Neural-network predictions for materials that may not exist.

formula  space group  system  theory  remark  result
MnP2S6  C2/c  vacancy on the S sublattice (VS), optimal growth conditions for forming the defect  ML-r2SCAN with HSE06 band edges  further charges may be stable  defect formation energy E^f for a mid-gap Fermi level 0.79 eV
Pt24Ag24La3Ba  P3m1  -  ML-DFT-r2SCAN  -  intraband plasma frequency 3.46 eV